Neural-network predictions for materials that may not exist:

* P4/nmm BaHI(001) on Immm Rb2PtS2(011), fit 2: ML-r2SCAN+rVV10 (remark: this method failed a lab check) ideal work of separation 0.2 J/m²